hexagonal NiIrGe (P-62m) / ML-r2SCAN / elastic shear modulus 69 GPa
triclinic SnP₂O₃Cl₈ (P-1) / ML-r2SCAN+rVV10 / effective mass of a hole (m*_h) 8.4 m_e